Estimates, from a fitted model

# ML-estimated room-temperature thermal conductivity [W/m·K]
HS2Tm 3.13
MoSb2 7.6
CsPO3 (cesium metaphosphate) 1.53
Ge5Li9TbZr2 1.76
Ba3Gd2S2 1.22
NiPY 15.2
PtGe1.9Al0.1 [Fddd] 8.9
Gd0.63Yb0.1Er0.02Sc0.25Ti0.04V0.96O4 4.78
PdCl4 (palladium tetrachloride) 3.26
CdSnP1.82As0.18 4.24
WO0.15F5.85 1.31
AgFeSi3O8 2.34
Ru0.9Fe0.1Br3 1.01
Fe2Lu2O21Si6Yb2 [No. 12] 4.86
FeIn2Pd9Rb6S16 1.35
Cu0.9Ni0.1Rh2Se4 1.88
ZrSc2Se5 1.78
Au4P10Si 4.02
Ag9Br5S3Sr 0.242
AsBr0.94I0.06OF8 0.92
Cs3Eu2I6Cl3 0.64
O0.99S0.01 [R-3m] 2.26
Cu4Si2Sm 24.6
CuBiSe0.9S0.1O 0.84
Sc2SO6 [P321] 6.2
Ag11As3Eu2Sb4Zn3 9.6
Cs2O12Re2RhSb 1.32
As3F19Hg6S4 0.63
BiRbTe2 0.68
Hf54Rh17 2.68
PSe4Sm 1.38
CaSe3 1.30